Surrogate-model predictions for known or invented materials

With ML-r2SCAN meta-GGA, we obtain for PrGdPb2F10 (Aea2) an electron band mass of 2.41 m_0.

With ML-r²SCAN+U, we obtain for CrTiSbO6 (P42nm) a shear elastic modulus of 115 GPa.

With ML-r²SCAN+U, we obtain for CaNiRhO4 (C2/c) a compression modulus of 135 GPa.

Calculations on the (01-11) surface of Ba6PtBr2O12I2 (P-3m1) (from the bulk band edges) with ML-r2SCAN meta-GGA yield a VBM depth below vacuum of 4.41 eV.

Calculations on LaSbO3 (P2_1/m) with ML-r2SCAN meta-GGA yield a static dielectric constant κ of 24.5.

With ML-r2SCAN meta-GGA, we obtain for SiO2/HfO2 (amorphous, oxide dipole layer with Th/B = 75/25) (remark: a learned potential made the glass; this method failed a lab check; the HfO2 is largely crystalline) a V_th shift of -0.379 V.

With ML-r²SCAN+rVV10, we obtain for a film of AlAsO4(0001) [P3_121] on CuGaS2(103) [I-42d] (remark: this method failed a lab check) a W_sep of 1.10 J/m2.

Calculations on BeZnPo2 (I-42d) with ML-r²SCAN+rVV10 yield a hole mass of 0.37 m_0.

With ML-r2SCAN meta-GGA, we obtain for the (001) surface of Sr2FeNi2N2 (Cmce) a surface energy σ of 1.08 J/m2.

With ML-r²SCAN+rVV10 with HSE06 band edges, we obtain for Sr(10-10) [P6_3/mmc]/CaS(100) [Fm-3m] (remark: this method failed a lab check) an n-type Schottky barrier height of 0.24 eV.

With ML-r²SCAN+rVV10, we obtain for AgSbCl6 (P2_12_12) a predicted energy band gap of 1.10 eV.

Calculations on YSiS3 (P2_1/c) with ML-r²SCAN+rVV10 yield an electron band mass of 1.42 m_0.